Estimated by a model fitted to DFT

- GaN (P63mc), +1 state of Ni on interstitial sites, wurtzite: estimated r2SCAN rate-limiting migration barrier 0.83 eV
- β-Ga2O3, -3 state of vacancy-mediated Lu_Ga (V_Ga partner): ML-estimated r2SCAN diffusion barrier 2.12 eV
- ZrO2, I_O with a neighbouring V_O in charge state -1, tetragonal: ML-r2SCAN migration barrier 3.13 eV
- zinc-blende GaP, P-site C with an adjacent P vacancy with charge 0: ML-estimated r2SCAN migration energy 2.62 eV